Surrogate-model predictions for real and hypothetical materials (not calculations).

Q: What does ML-r2SCAN give for Ti2Zn15Fe3Ir3 (Cmcm)?
A: The mean linear thermal expansion at 300 K is 14 ppm/K.

Q: What does ML-r2SCAN give for Sc₅Nb₆V₃Te₁₆ (Pnma)?
A: The mean linear thermal expansion at 300 K is 11 ppm/K.

Task: estimate the ML-r2SCAN, quasi-harmonic to first order result for KAuP₂ (C2/c).
Answer: mean linear thermal expansion at 300 K by r2SCAN 19 10⁻⁶/K

Task: estimate the ML-r2SCAN result for Hf₃Ga₂Cu₂BPt₂ (P4mm).
Answer: mean linear thermal expansion at 300 K 10 ppm/K

Q: What does ML-r2SCAN give for Ti₂Ga₅Ge (Cmmm)?
A: The mean linear thermal expansion at 300 K is 14 ppm/K.

Task: estimate the ML-r2SCAN, quasi-harmonic to first order result for YMgInGe2 (P2).
Answer: mean linear thermal expansion at 300 K by r2SCAN 14 10⁻⁶/K

Task: estimate the ML-r2SCAN, quasi-harmonic to first order result for CoRu₃N₄ (C2/m).
Answer: mean linear thermal expansion at 300 K by r2SCAN 7 10⁻⁶/K

Task: estimate the ML-r2SCAN result for LaAuBi (R-3m).
Answer: mean linear thermal expansion at 300 K 14 ppm/K

Q: What does ML-r2SCAN, quasi-harmonic to first order give for NaCa2SbO (P4/mmm)?
A: The mean linear thermal expansion at 300 K by r2SCAN is 17 10⁻⁶/K.

Q: What does ML-r2SCAN, quasi-harmonic to first order give for YTiAs₂ (R3̄m)?
A: The mean linear thermal expansion at 300 K by r2SCAN is 11 10⁻⁶/K.

Q: What does ML-r2SCAN, quasi-harmonic to first order give for Ca2La3Th5Co20 (Pmmm)?
A: The mean linear thermal expansion at 300 K by r2SCAN is 11 10⁻⁶/K.

Task: estimate the ML-r2SCAN result for ZnAl₂Te₄ (I4̄2m).
Answer: mean linear thermal expansion at 300 K 9 ppm/K

Task: estimate the ML-r2SCAN result for MgSi₂ (P6/mmm).
Answer: mean linear thermal expansion at 300 K 21 ppm/K

Q: What does ML-r2SCAN give for RuTa3S8 (Imm2)?
A: The mean linear thermal expansion at 300 K is 11 ppm/K.

Q: What does ML-r2SCAN, quasi-harmonic to first order give for Lu2Ge2O7 (P21/c)?
A: The mean linear thermal expansion at 300 K by r2SCAN is 3 10⁻⁶/K.

Q: What does ML-r2SCAN, quasi-harmonic to first order give for Ti2MoMn (Fm-3m)?
A: The mean linear thermal expansion at 300 K by r2SCAN is 9 10⁻⁶/K.